Properties predicted by machine learning for possibly hypothetical materials (not first-principles results):

Na$_2$Mn$_2$S$_3$(001) surface (C2/m) was studied in ML-RPBE, where its H adsorption energy (RPBE) equals 1.0 eV.
ScAu$_6$In(10$\bar{1}$) surface (C2/m) was studied in ML-RPBE, where its energy of adsorption of OH (GGA-RPBE) equals -0.6 eV.